Approximate values: calculated results with some random noise added.

Evaluating the segregation energy per defect for Ru (10-13) GB with C_i (site 2) + S_Ru (tight site) with approximate r2SCAN (Ansatz, relaxing) gives -0.37 eV.
Approximate HSE06 predicts the transition level above valence band (+2/0) for the Ga–Ga complex (Ga_Cd–Ga_Cd) in sphalerite-type CdTe to be 1.08 eV.
Approximate r2SCAN+rVV10 with HSE06 band edges predicts the electron barrier for Ir(111) bonded to corundum-type Al2O3(11−20) to be 4.12 eV.
For the conduction band offset (In0.5Ga0.5P less GaAs) of the In0.5Ga0.5P/GaAs(001) interface, approximate r2SCAN yields 0.1 eV.
In approximate HSE06, the binding energy (positive if they attract) (Fermi level at mid-gap) associated with S on Si's site next to Te on Si's site in diamond cubic Si (Fd-3m) is about 1.59 eV.
The binding energy (positive if they attract) (between neutral defects) that approximate HSE06 assigns to the B–Zn complex (B_Ga–Zn_Ga) in zinc-blende GaAs is -0.03 eV.
The short answer is that the approximate r2SCAN+rVV10 with HSE06 band edges valence offset (film less substrate) for the orthorhombic perovskite NdGaO3(100)/cubic AlP(110) heterojunction (remark: 4f levels left out) is -3.68 eV.
With exchange and correlation described by approximate HSE06, the binding energy (positive if they attract) (Bi_Ge(+1) + P_Ge(+1) + 2 e⁻ → Bi_Ge–P_Ge(0)) for Bi on Ge's site next to P on Ge's site in diamond-cubic Ge (Fd-3m) is about 0.6 eV.
Next is vacancy-mediated vanadium diffusion on the W sublattice in bcc W, where approximate r2SCAN puts the top of the highest hop in which the guest moves at about 1.47 eV.
